Estimated by a model fitted to DFT

trigonal Hf2N2S(0001) on orthorhombic Ag2SeO4(001) by estimated r2SCAN+rVV10 → work of separation 1.19 J/m²
cubic Co2MnGe(110) on orthorhombic LaRhO3(001) by estimated r2SCAN+rVV10 (remark: this method failed a lab check: work of separation) → work of separation 3.05 J/m²
tetragonal Nb21S8(100) on orthorhombic PdGe(101) by estimated r2SCAN+rVV10 → work of separation 2.7 J/m²
cubic ScPt3(100) on hexagonal Tm(10-10) by estimated r2SCAN+rVV10 → work of separation 4.68 J/m²
cubic ScAuSn(110) on tetragonal Na2HgO2(110) by estimated r2SCAN+rVV10 → work of separation 1.65 J/m²
orthorhombic Y3Ge4(001) on cubic Ag(110) by estimated r2SCAN+rVV10 → work of separation 1.61 J/m²
hexagonal MoC(11-20) on cubic ScNi2(110) by estimated r2SCAN+rVV10 → work of separation 4.5 J/m²
Fe(110) on PbF2(110) (fluorite structure) by estimated r2SCAN+rVV10 (remark: this method failed a lab check: a work of adhesion's change between two substrates) → work of separation 1.01 J/m²
tetragonal MgF2(110) on rhombohedral NaLuS2(0001) by estimated r2SCAN+rVV10 → work of separation 0.46 J/m²
hexagonal Zr(0001) on cubic Co2MnGe(100) by estimated r2SCAN+rVV10 → work of separation 4.94 J/m²
tetragonal Si3Ge(112) [diamond structure (110)] on monoclinic Cu2SiSe3(010) by estimated r2SCAN+rVV10 → work of separation 2.03 J/m²
scheelite-structured CaMoO4(112) covered by Rh(001) by estimated r2SCAN+rVV10 (remark: this method failed a lab check: a work of adhesion's change between two substrates) → work of separation 1.08 J/m²